Machine-learning estimates, not calculations

[surrogate HSE06] alpha-quartz GeO2 [P3121], Fe at an interstitial site next to one C atom in an interstitial position: binding energy of the complex formed via C_i(0) + Fe_i(+1) → C_i–Fe_i(+1) = 1.23 eV
[surrogate HSE06] zinc-blende GaAs, La on Ga's site next to Si on As's site: binding energy (positive if they attract) (between neutral defects) = 0.17 eV